| crystal | functional | VBO (LaOF − BeS) [eV] |
|---|---|---|
| P4/nmm LaOF(001) on F-43m BeS(110) | ML-r²SCAN+rVV10 with HSE06 band edges | -1.2 |